Neural-network predictions for materials that may not exist:

We ran ML-r2SCAN+rVV10 on hexagonal Ta5N6 (0001) on top of orthorhombic SrSn (001), lattice match 2 (remark: this method failed a lab check) and found that its interface separation energy is 1.86 J/m^2.

We ran ML-r2SCAN+rVV10 on perovskite Ti3AlC (110) on top of cubic AgCl (100) (remark: this method failed a lab check) and found that its interface separation energy is 2.98 J/m^2.

We ran ML-r2SCAN+rVV10 on cubic CoSi2 (110) on top of tetragonal AcOCl (001) (remark: this method failed a lab check) and found that its interface separation energy is 0.32 J/m^2.

When tetragonal NbAs (101) on top of hexagonal BaAgP (10-10), lattice match 2 is calculated with ML-r2SCAN+rVV10 (remark: this method failed a lab check), the interface separation energy is 1.34 J/m^2.

We ran ML-r2SCAN+rVV10 on Pnnm CaCl2(010) on P63mc CdSe(11-20) (remark: this method failed a lab check) and found that its interface separation energy is 0.39 J/m^2.

When R-3m BaTiF6(11-20) on R-3m MgAl2Se4(0001) is calculated with ML-r2SCAN+rVV10 (remark: this method failed a lab check), the interface separation energy is 0.16 J/m^2.

When 4H SiC (11-20) on top of cubic ZnS (100) is calculated with ML-r2SCAN+rVV10 (remark: this method failed a lab check), the interface separation energy is 1.70 J/m^2.

When zircon-type TbVO4 (100) on top of perovskite YScO3 (100) is calculated with ML-r2SCAN+rVV10 (remark: this method failed a lab check), the interface separation energy is 1.87 J/m^2.

We ran ML-r2SCAN+rVV10 on hexagonal Ti (10-10) on top of trigonal ZrSe2 (0001) (remark: this method failed a lab check) and found that its interface separation energy is 2.16 J/m^2.

When fluorite-type NiSi2 (111) on top of tetragonal Ti5Se4 (100) is calculated with ML-r2SCAN+rVV10 (remark: this method failed a lab check), the interface separation energy is 0.90 J/m^2.

We ran ML-r2SCAN+rVV10 on hexagonal Ti5Si3 (10-10) on top of cubic La (110), lattice match 4 (remark: this method failed a lab check) and found that its interface separation energy is 2.63 J/m^2.

We ran ML-r2SCAN+rVV10 on Fm-3m VN(100) on Pm-3m ScAl3(100), fit 4 (remark: this method failed a lab check) and found that its interface separation energy is 1.99 J/m^2.

When hexagonal TaS2 (0001) on top of monoclinic B4C (010) is calculated with ML-r2SCAN+rVV10 (remark: this method failed a lab check), the interface separation energy is 1.64 J/m^2.

We ran ML-r2SCAN+rVV10 on P21/c Bi2O3(010) on P63/mmc InPt2(0001), fit 2 (remark: this method failed a lab check) and found that its interface separation energy is 0.99 J/m^2.

When tetragonal BiOI (001) on top of tetragonal SnO2 (100) is calculated with ML-r2SCAN+rVV10 (remark: this method failed a lab check), the interface separation energy is 0.22 J/m^2.

When pyrite-type PdAs2 (110) on top of orthorhombic Pd3S (001) is calculated with ML-r2SCAN+rVV10 (remark: this method failed a lab check), the interface separation energy is 2.34 J/m^2.

When cubic SrCl2 (111) on top of trigonal GeO2 (10-10) is calculated with ML-r2SCAN+rVV10 (remark: this method failed a lab check), the interface separation energy is 0.92 J/m^2.

When orthorhombic Ba2ZnSb2 (010) on top of rhombohedral InF3 (0001) is calculated with ML-r2SCAN+rVV10 (remark: this method failed a lab check), the interface separation energy is 1.48 J/m^2.

When zinc-blende ZnTe (110) on top of MoSi2-type TaNi2 (001) is calculated with ML-r2SCAN+rVV10 (remark: this method failed a lab check), the interface separation energy is 1.94 J/m^2.

When tetragonal InPS4 (100) on top of hexagonal BN (0001) is calculated with ML-r2SCAN+rVV10 (remark: this method failed a lab check), the interface separation energy is 0.19 J/m^2.

We ran ML-r2SCAN+rVV10 on cubic Ge (100) on top of cubic InP (100) (remark: this method failed a lab check) and found that its interface separation energy is 1.90 J/m^2.

We ran ML-r2SCAN+rVV10 on cubic KMgF3 (100) on top of tetragonal AlInP2 (100) [zincblende (110)] (remark: this method failed a lab check) and found that its interface separation energy is 0.54 J/m^2.

We ran ML-r2SCAN+rVV10 on delafossite PtCoO2 (01-12) on top of rhombohedral GeTe (11-20) (remark: this method failed a lab check) and found that its interface separation energy is 1.13 J/m^2.

We ran ML-r2SCAN+rVV10 on P63/mcm Zr5Si3(10-10) on Im-3m Nb(110) (remark: this method failed a lab check) and found that its interface separation energy is 4.08 J/m^2.

We ran ML-r2SCAN+rVV10 on cubic AuZn (110) on top of tetragonal Bi2OS2 (001) (remark: this method failed a lab check) and found that its interface separation energy is 0.78 J/m^2.

We ran ML-r2SCAN+rVV10 on tetragonal ZrH2 (101) on top of pyroxene-type BiGaO3 (010) (remark: this method failed a lab check) and found that its interface separation energy is 0.57 J/m^2.

When monoclinic Y2SiO5 (10-1) on top of trigonal MgI2 (01-11), lattice match 3 is calculated with ML-r2SCAN+rVV10 (remark: this method failed a lab check), the interface separation energy is 0.70 J/m^2.

We ran ML-r2SCAN+rVV10 on orthorhombic VB (111) on top of cubic HfN (100) (remark: this method failed a lab check) and found that its interface separation energy is 3.35 J/m^2.

We ran ML-r2SCAN+rVV10 on orthorhombic Cr3C2 (001) on top of cubic GaAs (110) (remark: this method failed a lab check) and found that its interface separation energy is 2.49 J/m^2.

We ran ML-r2SCAN+rVV10 on fcc Rh (100) on top of hexagonal WSe2 (0001) (remark: this method failed a lab check) and found that its interface separation energy is 1.38 J/m^2.

We ran ML-r2SCAN+rVV10 on rhombohedral KSmS2 (0001) on top of cubic Ge (111) (remark: this method failed a lab check) and found that its interface separation energy is 0.37 J/m^2.

We ran ML-r2SCAN+rVV10 on hexagonal ZnO (10-10) on top of cubic C (110), lattice match 2 (remark: this method failed a lab check) and found that its interface separation energy is 1.82 J/m^2.